# Neural-network predictions

Within ML-r2SCAN and r2SCAN+rVV10, monoclinic NpY₂Rb₃Se₆ [C2/m, monoclinic] is found to have an ε_inf of 5.15. Within ML-HSE06, tetragonal AgCs₃Te [P4/nmm, tetragonal] is found to have an ε_inf of 4.33. monoclinic MgAlO₄B [C2, monoclinic] was studied in ML-HSE06, where its ε_inf equals 2.31. Within ML-r2SCAN, orthorhombic TlBO₂Cl₂ [Amm2, orthorhombic] is found to have an electronic part of the relative permittivity at the r²SCAN level of 3.30. Within ML-HSE06, rhombohedral ScLu₃O₆ [R3̄, rhombohedral] is found to have an ε_inf of 3.66. Within ML-HSE06, monoclinic CrCaBaF₇ [P2₁/c, monoclinic] is found to have an ε_inf of 2.30. Within ML-r2SCAN, monoclinic La₃AsTe₃ [P2₁/m, monoclinic] is found to have an electronic part of the relative permittivity at the r²SCAN level of 9.7. monoclinic KSbO₂ [Cm, monoclinic] was studied in ML-HSE06, where its ε_inf equals 3.32. Within ML-r2SCAN, monoclinic HgCuAgSiS₄ [Pc, monoclinic] is found to have an electronic part of the relative permittivity at the r²SCAN level of 7.63. Within ML-HSE06, orthorhombic CdZnRb₂K₂Te₄ [Ibam, orthorhombic] is found to have an ε_inf of 4.56. Within ML-r2SCAN, AgZn2GaS4 [I-42m] is found to have an ε_inf of 5.84. orthorhombic lead aluminate [Pna2₁, orthorhombic] was studied in ML-r2SCAN and r2SCAN+rVV10, where its ε_inf equals 3.56. LuAc2AlO6 [Cm] was studied in ML-r2SCAN and PBEsol+U, where its ε_inf equals 4.55. Within ML-HSE06, monoclinic RuBeCa₂SrF₁₂ [C2/c, monoclinic] is found to have an ε_inf of 2.20. triclinic NbTaAu₂Ag₂Cs₂Te₈ [P1, triclinic] was studied in ML-r2SCAN, where its electronic part of the relative permittivity at the r²SCAN level equals 6.72. Within ML-HSE06, orthorhombic Bi₂TeO₆ [Pca2₁, orthorhombic] is found to have an ε_inf of 4.84. monoclinic Sr₂NiB₂O₆ [C2/m, monoclinic] was studied in ML-HSE06, where its ε_inf equals 3.18. Within ML-HSE06, on the structure from r2SCAN+rVV10, monoclinic MgBaS₂ [P2₁/c, monoclinic] is found to have a high-frequency dielectric constant (HSE06) of 4.35. hexagonal ordered AlSe₀.₇₅S₀.₂₅ [P6₃mc, hexagonal] was studied in ML-r2SCAN, where its electronic part of the relative permittivity at the r²SCAN level equals 5.68. tetragonal CrGaAsO₆ [P4₂nm, tetragonal] was studied in ML-HSE06, where its ε_inf equals 5.69. Within ML-r2SCAN, orthorhombic LuCaAgF₆ [Imm2, orthorhombic] is found to have an electronic part of the relative permittivity at the r²SCAN level of 2.47. rhombohedral Ag₃YS₃ [R3̄, rhombohedral] was studied in ML-r2SCAN, where its ε_inf equals 7.20. Within ML-HSE06+D3, HgSrTe2 [R3m] is found to have an ε_inf of 7.76. orthorhombic BaK₂F₄ [Pnma, orthorhombic] was studied in ML-r2SCAN, where its ε_inf equals 2.12. Within ML-r2SCAN, Pb2(BO3)Br [Cmcm] is found to have an electronic part of the relative permittivity at the r²SCAN level of 4.27. tetragonal SnCdAg₂Te₄ [I4̄2m, tetragonal] was studied in ML-r2SCAN, where its electronic part of the relative permittivity at the r²SCAN level equals 11.8. Within ML-r2SCAN and r2SCAN+rVV10, monoclinic Ta₂K₃S₁₁ [C2/c, monoclinic] is found to have an ε_inf of 4.50. rhombohedral Sr₆YRhB₆O₁₈ [R3̄, rhombohedral] was studied in ML-r2SCAN, where its ε_inf equals 3.33. Sn9C3Se4S8 [C2] was studied in ML-HSE06, where its ε_inf equals 7.32. CdTe2 [P2/c] was studied in ML-HSE06, where its ε_inf equals 12.5. Within ML-r2SCAN, monoclinic Cs₃AsTe₃ [C2/m, monoclinic] is found to have an ε_inf of 4.87. Na3Sb [P63/mmc] was studied in ML-HSE06, where its ε_inf equals 6.97.